Sn3NiP4(102) slab [I-42m], from the bulk band edges by ML-HSE06 hybrid DFT -> ionisation energy 5.17 eV
GaAsO4 [P3_121], nickel replacing gallium (Ni_Ga) by ML-r²SCAN with HSE06 band edges (remark: further charges may be stable) -> acceptor ionization energy (0/-) 3.28 eV
PtAg16Tc7Zn8(10-13) slab [P6mm] by ML-r2SCAN meta-GGA -> surface energy per unit area 1.25 J m⁻²
F-43m CdSe(110) on Fm-3m Li3Sb(110) by ML-r²SCAN+rVV10 with HSE06 band edges -> valence band offset of CdSe with respect to Li3Sb -1.61 eV
Na2SnTeP6O15 [Pnn2], (010) surface, from the bulk band edges by ML-HSE06 hybrid DFT -> ionisation energy 7.44 eV
Sr3As2O8 [P2_1/c] by ML-r2SCAN meta-GGA -> compression modulus 67 GPa
Ca6HfSn2O12 [Pca21] by ML-r2SCAN meta-GGA -> average linear thermal expansion coefficient at 300 K 9.1 ppm/K
BiBaO2Br [Cmcm], oxygen on the bromine site (O_Br), under the most favorable growth conditions for the defect by ML-r²SCAN with HSE06 band edges (remark: further charges may be stable) -> defect formation energy at mid-gap 1.31 eV